AuRbBr₄ [Pnma, orthorhombic]
functional: ML-DD-r2SCANH with spin-orbit coupling
estimated band-gap energy: 2.80 eV

CaY₅BSe₆ [P1, triclinic]
functional: ML-HSE06
estimated band-gap energy: 0.00 eV

Rb₄AlGaCu₂Te₆ [Cm, monoclinic]
functional: ML-HSE06
estimated band-gap energy: 1.75 eV

K₃La₂YSe₆ [C2/m, monoclinic]
functional: ML-HSE06
estimated band-gap energy: 2.98 eV